Note: every value here is a machine-learned estimate of the named method's result; none was calculated or measured. Some random noise has been added.

The table lists the estimated HSE06 trapping energy (energy released when the neutral cluster binds one more neutral interstitial) for the Se2V complex in Ge after capturing one Ta atom in an interstitial position as about 2.3 eV.
For germanium containing one C atom in an interstitial position and the Cl-on-Ge substitution as nearest neighbours, estimated HSE06 gives the pair dissociation energy (energy needed to split the neutral pair into isolated neutral defects) as 2.11 eV.
Estimated HSE06 predicts the interstitial detachment energy (cost of moving the added interstitial far from the cluster, all species neutral) for a single Zn interstitial bound to the dopant-decorated vacancy S2V in germanium to be about 3.2 eV.
If you need the pair binding energy (neutral charge states, negative if unbound) for the nearest-neighbour configuration of interstitial Fe and the In_Si substitutional defect in SiGe, estimated HSE06 gives 1.0 eV.
Estimated HSE06 pair binding energy (energy of the isolated neutral defects minus that of the neutral pair) for the Zn interstitial paired with substitutional F at nearest-neighbour distance in Si (Fd-3m): about 3.60 eV.
Result for the vacancy-centred Si2V cluster in germanium with the Ta_i defect attached (remark: all defects neutral), estimated HSE06 level, interstitial trapping energy: 3.9 eV.
